Estimates for ideal, clean interfaces

Calculations on AgTaF6(001) [P42/mcm] with a SrTe(100) [Fm-3m] overlayer with estimated r²SCAN+rVV10 yield a work of separation of 0.92 J m⁻².
Calculations on Ru(0001) on CaCO3(10−14) (calcite structure) with estimated r²SCAN+rVV10 (remark: this method failed a lab check: a work of adhesion's change between two substrates) yield a work of separation of 0.85 J m⁻².